film of AgCl(110) on RbHoSe2(10-14) / ML-r²SCAN+rVV10 (remark: this method failed a lab check) / work of separation 0.86 J/m²
monoclinic Cu2O3Si [Cc], V(Cu) migration, ion charge: 1, path: the easiest / ML-r²SCAN on a learned potential's paths / migration barrier 0.37 eV
W2B/CdTe(001) metal-semiconductor junction / ML-r2SCAN meta-GGA / interface energy 2.08 J/m²
triclinic Ca5O16Tm5 [P1] / ML-r2SCAN meta-GGA / formation energy -3.14 eV per atom
tetragonal BiNPoSr4 [I4mm] / ML-r²SCAN and r²SCAN+rVV10 / static dielectric constant 19.1
ZrB2(0001)/GeS(100) / ML-r²SCAN+rVV10 with HSE06 band edges (remark: this method failed a lab check) / electron barrier 0.46 eV
K2HPO4·2H2O [P21/c] / ML-r2SCAN meta-GGA / bulk modulus 29.8 GPa
tetragonal AgIn5S4Te4 [P-42m] / ML-DD-r²SCANH with spin-orbit coupling / predicted band gap 1.31 eV
La0.62Y0.33Al0.05O1.186N0.209 glass / ML-r²SCAN+rVV10 (remark: a learned potential made the glass) / Young's modulus 82 GPa
CoSi2(110)/ML Bi2Se3 junction / ML-r²SCAN+rVV10 with HSE06 band edges (remark: this method failed a lab check) / electron barrier -0.61 eV
amorphous Si76Ti17La7 oxide / ML-r²SCAN+rVV10 (remark: a learned potential made the glass) / Young's modulus 63 GPa
orthorhombic Ir12Mn [Pbca] / ML-r2SCAN meta-GGA / plasma frequency 5.04 eV